Estimates, from a fitted model

compound | ML-estimated volume per atom [Å³ per atom]
Tb$_2$Eu$_3$SbAs$_3$O$_4$: 20.6
Na2TeH6SO10: 10.68
CsFeH3S3Br: 21.5
potassium cobalt germanide (K$_2$CoGe$_2$): 27.0
Ta$_9$H$_6$SeS: 12.48
YAlSn intermetallic: 23.2
InSmMo6H38S40: 17.53
Al$_7$La$_2$W$_3$ intermetallic: 18.75